Reminder to self: ML-estimated band gap of Nb2Se2O3 = 1.54 eV.

Reminder to self: ML-estimated band gap of Pr0.96La0.04V2IO9 = 2.77 eV.

Reminder to self: ML-estimated band gap of NaBi3Br2O4 = 2.93 eV.

Reminder to self: ML-estimated band gap of CoZnTe2 = 0.96 eV.

Reminder to self: ML-estimated band gap of orthorhombic CdBi2Se4 (Pnma) = 0.71 eV.

Reminder to self: ML-estimated band gap of Rb3Zr7BCl20 = 1.50 eV.

Reminder to self: ML-estimated band gap of RhBiO3 = 1.01 eV.

Reminder to self: ML-estimated band gap of Nb5K3O14 = 3.69 eV.

Reminder to self: ML-estimated band gap of AgGaSi2Se6 = 2.28 eV.

Reminder to self: ML-estimated band gap of GaAs0.26P0.74 = 2.10 eV.

Reminder to self: ML-estimated band gap of ScKCl4 = 5.00 eV.

Reminder to self: ML-estimated band gap of In2Cu0.8Ag0.2S3.5 = 1.27 eV.

Reminder to self: ML-estimated band gap of Ca2Ba2Sb2O = 1.04 eV.

Reminder to self: ML-estimated band gap of Be3P2 = 2.15 eV.

Reminder to self: ML-estimated band gap of Bi5N0.07S0.93O10 = 2.48 eV.

Reminder to self: ML-estimated band gap of ZrCr2Se4S = 0.53 eV.